However they are worded, all statements below give machine-learned estimates of the named method's results, not calculations or measurements. Some random noise has been added.

Next is the TiAl(101)-on-Ti-terminated 211 MAX-type Ti2SnC(0001) interface carrying carbon at an areal density of 2.9 nm^-2 (remark: not checked against measurements), where estimated r2SCAN meta-GGA puts the relaxed film-substrate work of separation at 4.42 J/m^2.
Estimated r2SCAN meta-GGA | one antimony atom in place of a host Si atom at the buried interface of TiGe2-covered Si(111) (remark: an idealized interface) | dopant segregation energy (best interface site relative to the semiconductor interior, negative if the interface is preferred) | -0.7 eV
Here the impurity-modified work of separation for rhombohedral perovskite-type LaAlO3(10-14) covered first with oxygen at 0.91 monolayer coverage and then with Ag(111) (remark: not checked against measurements) is given by estimated r2SCAN meta-GGA as 1.2 J/m^2.
In the case of a vacancy on the O sublattice adjacent to a Te atom occupying an O lattice site (VO–TeO) in anatase O2Ti (I41/amd), the binding energy (positive if they attract) (between neutral defects) from estimated HSE06 hybrid DFT is 0.98 eV.
The estimated r2SCAN meta-GGA bulk-to-interface transfer energy (dopant energy at the best interface site minus that in the semiconductor) for sodium at an interstitial site at the boundary between Si(111) and a film of ScPd3 (remark: an idealized interface) is -2.85 eV.
Q: What is the estimated r2SCAN meta-GGA segregation energy for nitrogen substituting for Si at the interface of SiGe(100) with an overlayer of VRh3 (remark: an idealized interface)? A: -1.3 eV.
With the estimated HSE06 hybrid DFT functional, the binding energy of the complex (energy cost of separating the pair) for neutral pair from neutral constituents for a Cu–Zr defect pair (Cu_Hf–Zr_i) in ferroelectric orthorhombic hafnium oxide works out to 9.8 eV.
System: Br on Ge's site next to Ga on Si's site in zinc-blende SiGe (F-43m, an ordered alloy); functional: estimated HSE06 hybrid DFT; binding energy (positive if they attract) (between neutral defects): about 2.3 eV.
Method: estimated HSE06 hybrid DFT; property: binding energy of the complex for neutral pair from neutral constituents (positive = bound); structure: Ta on Zn's site next to interstitial Au in wurtzite ZnO (P63mc); value: 1.45 eV.
With the estimated HSE06 hybrid DFT functional, the pair binding strength (energy by which the neutral pair lies below its separate neutral constituents) for a pair of adjacent defects in 1L-WS2 comprising an added tantalum atom on top of the layer and a single W vacancy works out to about 7.5 eV.
The table lists the estimated HSE06 hybrid DFT E<sub>b</sub> (> 0 is attractive) for neutral defects for interstitial Cr next to interstitial O in zinc-blende SiGe (F-43m, an ordered alloy) as about 0.4 eV.
The estimated r2SCAN meta-GGA value of the film-substrate work of separation (including relaxation, with the impurity remaining on the surface where it is more stable) for the NiAl(110)-on-Hf-terminated orthorhombic perovskite-type SrHfO3(101) interface carrying nitrogen at a coverage of 0.58 ML (remark: not checked against measurements) is 1.1 J/m^2.
This section concerns the Sr$_{Si}$-Zr$_{i}$ associate in diamond cubic Si, whose pairing energy (positive means attraction) for neutral defects in estimated HSE06 hybrid DFT is about 2.7 eV.
The short answer is that the estimated r2SCAN meta-GGA interfacial segregation energy for an extra chromium atom between lattice sites at the interface that Si(100) forms with Pt3Sn (relaxed from COD 1523555) (remark: an idealized interface) is about -1.6 eV.
When an extra copper atom between lattice sites at the Si(100) face beneath a layer of Re (remark: an idealized interface) is treated with estimated r2SCAN meta-GGA, the bulk-to-interface transfer energy (dopant energy at the best interface site minus that in the semiconductor) is about -1.94 eV.
If you need the best-site segregation energy (interface minus semiconductor interior) for the NiSi2/Ge(100) heterointerface hosting a single carbon interstitial (remark: an idealized interface), estimated r2SCAN meta-GGA gives -1.7 eV.
For reference, the estimated r²SCAN+rVV10 work of separation for a layer of In(101) on a substrate of sinoite-type Si2N2O(010) with zirconium at 0.89 monolayer coverage sandwiched between them (remark: this method failed its lab check) is about 2.6 J/m^2.
